Estimates for ideal, clean interfaces

| Crystal | Theory | Remark | Result |
|---|---|---|---|
| Ni₂In₃ (011̄1) grown on Nb₃Sn (111) | surrogate r²SCAN+rVV10 | - | separation work 2.85 J/m^2 |
| Ti₄O₅ (001) grown on Yb (111) | surrogate r²SCAN+rVV10 | - | separation work 1.59 J/m^2 |
| Pb (111)–aluminium diboride-structured YB₂ (101̄1) interface | surrogate r²SCAN+rVV10 | this method has passed no lab check, and failed one on pairs that react | ideal work of separation (W_sep) 1.59 J/m^2 |
| Ti (101̄1) grown on BiInO₃ (100) | surrogate r²SCAN+rVV10 | this method failed a lab check: work of separation | separation work 5.05 J/m^2 |
| Ni (111)–TiAl-terminated antiperovskite-structured Ti₃AlN (001) interface | surrogate r²SCAN+rVV10 | this method has passed no lab check, and failed one on pairs that react | ideal work of separation (W_sep) 4.18 J/m^2 |
| Dy (101̄0) grown on MnIr (112) | surrogate r²SCAN+rVV10 | - | separation work 3.7 J/m^2 |
| P6/mmm LaCu2(0001) on Fd-3m LaPt2(111) | surrogate r²SCAN+rVV10 | - | separation work 2.58 J/m^2 |
| I4/mmm Mn2Au(001) on Immm Rb2PtS2(001) | surrogate r²SCAN+rVV10 | this method failed a lab check: work of separation | separation work 0.4 J/m^2 |
| Gd₂BiO₂ (001) grown on HoTl (111) | surrogate r²SCAN+rVV10 | - | separation work 2.31 J/m^2 |
| InBi (001) grown on TaO₂ (100) | surrogate r²SCAN+rVV10 | - | separation work 0.66 J/m^2 |
| MnIr (110) grown on Ba₃SiO₅ (110) | surrogate r²SCAN+rVV10 | this method failed a lab check: work of separation | separation work 1.54 J/m^2 |
| ZrIr₃ (111) grown on CeO₂ (110) | surrogate r²SCAN+rVV10 | this method failed a lab check: work of separation | separation work 1.79 J/m^2 |
| Nb₃Ge (110) grown on La₃TaO₇ (100) | surrogate r²SCAN+rVV10 | this method failed a lab check: work of separation | separation work 1.87 J/m^2 |
| CaTi₂O₄ (001) grown on SiC₂N₄ (100) | surrogate r²SCAN+rVV10 | this method failed a lab check: work of separation | separation work 2.01 J/m^2 |
| P-421c Pd4Se(001) on Fd-3m MgIn2S4(100) | surrogate r²SCAN+rVV10 | this method failed a lab check: work of separation | separation work 2.12 J/m^2 |
| PtAl (100) grown on Nb (100) | surrogate r²SCAN+rVV10 | - | separation work 4.17 J/m^2 |
| Ir (001)–ζ-Fe2N-structured W₂C (111) interface | surrogate r²SCAN+rVV10 | this method has passed no lab check, and failed one on pairs that react | ideal work of separation (W_sep) 4.82 J/m^2 |
| Cu₂ZnGeS₄ (001) grown on TmOI (001) | surrogate r²SCAN+rVV10 | - | separation work 0.38 J/m^2 |
| RbAlF₄ (001) grown on Ca₂Ta₂O₇ (100) | surrogate r²SCAN+rVV10 | - | separation work 0.26 J/m^2 |
| Re(0001) on TiSi2(111) (C54 structure) | surrogate r²SCAN+rVV10 | this method has passed no lab check, and failed one on pairs that react | ideal work of separation (W_sep) 3.91 J/m^2 |
| NbB₂ (0001) grown on Tc (101̄1) | surrogate r²SCAN+rVV10 | - | separation work 5.95 J/m^2 |
| HfSi (001) grown on DyH₂ (110) | surrogate r²SCAN+rVV10 | - | separation work 1.77 J/m^2 |
| NbC (100) grown on LuMg (110) | surrogate r²SCAN+rVV10 | - | separation work 2.71 J/m^2 |
| SrPd₂ (111) grown on HfIr₃ (100) | surrogate r²SCAN+rVV10 | - | separation work 2.99 J/m^2 |
| TaS₂ (0001) grown on Ga (100) | surrogate r²SCAN+rVV10 | - | separation work 0.84 J/m^2 |
| Fm-3m Cu(100) on Pbcn MgTe2O5(001) | surrogate r²SCAN+rVV10 | this method failed a lab check: work of separation | separation work 0.58 J/m^2 |
| PtCoO₂ (0001) grown on RbSmS₂ (112̄0) | surrogate r²SCAN+rVV10 | this method failed a lab check: work of separation | separation work 2.33 J/m^2 |
| Ag (100) grown on HoAuSn (110) | surrogate r²SCAN+rVV10 | this method failed a lab check: work of separation | separation work 1.91 J/m^2 |
| LuPd (100) grown on FeNi₃ (100) | surrogate r²SCAN+rVV10 | - | separation work 4.13 J/m^2 |
| Ni₃Si (100) grown on Ca₂Sn (100) | surrogate r²SCAN+rVV10 | this method failed a lab check: work of separation | separation work 2.22 J/m^2 |
| ZrSi₂ (021) grown on VB (010) | surrogate r²SCAN+rVV10 | - | separation work 4.31 J/m^2 |
| BAs (110) grown on RhF₃ (101̄4) | surrogate r²SCAN+rVV10 | - | separation work 2.45 J/m^2 |